Output of a DFT surrogate for materials that may not exist

We ran ML-r2SCAN+U on the (001) face of K2ZnV2O7 [P-421m] and found that its ionization energy is 4.58 eV.
We ran ML-r2SCAN+rVV10 on the (213) face of CsZnSb [I4/mmm] and found that its ionization energy is 3.13 eV.
We ran ML-r2SCAN+rVV10 on the (01-12) surface of Na2NbBr6 [R-3] and found that its ionization energy is 5.55 eV.
We ran ML-r2SCAN+U on the (001) face of TlPr3O6 [Cmc21] (remark: 4f levels left out) and found that its ionization energy is 5.52 eV.
We ran ML-r2SCAN+D4 on the (101) surface of SrThS3 [Pnma] and found that its ionization energy is 5.70 eV.
When the (101) face of Be3TeSe2 [Cc] is calculated with ML-r2SCAN+rVV10, the ionization energy is 5.95 eV.
When the (001) face of YAl2InBi6O15 [P-1] is calculated with ML-DFT-r2SCAN, the ionization energy is 5.25 eV.
We ran ML-DFT-r2SCAN on the (100) surface of KPH2S2 [C2/c] and found that its ionization energy is 5.44 eV.
We ran ML-DFT-r2SCAN on the (10-14) face of SrTi(BO3)2 [R-3] and found that its ionization energy is 6.52 eV.
When the (1-32) face of Gd3AgO6 [P1] is calculated with ML-DFT-r2SCAN, the ionization energy is 5.67 eV.
When the (211) face of Ca2AgO3 [Aem2] is calculated with ML-DFT-r2SCAN, the ionization energy is 4.09 eV.
When the (011) face of KAgZn2Sb2Se6 [C2221] is calculated with ML-DFT-r2SCAN, the ionization energy is 5.30 eV.
We ran ML-r2SCAN+rVV10 on the (001) face of Cd2RuCl6 [C2/m] and found that its ionization energy is 5.71 eV.
When the (01-12) surface of FeTiF6 [R-3] is calculated with ML-r2SCAN+U, the ionization energy is 6.24 eV.
We ran ML-r2SCAN+rVV10 on the (001) face of AgGaP2S6 [Pbca] and found that its ionization energy is 6.29 eV.
We ran ML-DFT-r2SCAN on the (310) surface of GeO2 [I-42d] and found that its ionization energy is 8.22 eV.